ML-r²SCAN+rVV10 gives amorphous Zr35Ca17Se32S16 (remark: a learned potential made the glass) an E_form of -1.40 eV atom⁻¹. ML-DFT-PBEsol gives Co7Ni in R-3m an electron-phonon resistivity at 300 K of 2.99 micro-ohm cm. ML-r²SCAN with HSE06's shift gives amorphous Hf59Al41 oxynitride with 35% N (remark: a learned potential made the glass; this method failed a lab check) an estimated Tauc optical gap of 3.82 eV. ML-r²SCAN+rVV10 gives Cu2CdGeTe4(001)/CsPbF3(110), coincidence cell 3 (remark: this method failed a lab check) a work of separation (WoS) of 0.36 J/m². ML-r²SCAN+rVV10 gives the (31-1) Hf2TiO6 surface in P2_1/c an ionization potential (IP) of 7.07 eV. ML-DFT-r2SCAN predicts that YRuSb in Pnma has a plasma energy of 2.36 eV. ML-r²SCAN+rVV10 predicts that amorphous 51.5Ga2O3·28.8ZrO2·19.7GeO2 (remark: a learned potential made the glass) has a Young's modulus of 112 GPa. ML-DFT-r2SCAN gives InAs(001) covered by Ca5Si3 a specific interfacial energy of -0.94 J/m². ML-r²SCAN+rVV10 gives Ba3Pd2Mg2 in R-3m a shear modulus of 8.0 GPa. ML-r²SCAN, quasi-harmonic to first order predicts that K2Er2O(OH)6 in Aea2 has an average linear CTE at 300 K (r2SCAN) of 21.6 10⁻⁶/K. ML-DFT-HSE06 predicts that ZnAuF6 in R-3 has an estimated band gap of 2.06 eV. ML-r²SCAN with HSE06 band edges predicts that Ti vacancy in TiO2 in Pbcn (in the growth that favours it most) (remark: further charges may be stable) has a formation energy (EF = Eg/2) of 3.96 eV. ML-r²SCAN+U predicts that Ca5Mn10Zn3O24 in I-4m2 has an electron effective mass of 2.01 m_0. ML-DFT-r2SCAN predicts that thallium tungstate in C2 has a shear modulus of 9.3 GPa. ML-r²SCAN+rVV10 predicts that amorphous 74.4SiO2·9.3Al2O3·7Ta2O5·9.3ZrO2 (remark: a learned potential made the glass) has a Young's modulus of 70 GPa. ML-r²SCAN+rVV10 predicts that bilayer MnO (remark: this method failed a lab check) has a reversible work of separation per unit interface area of 0.434 J/m².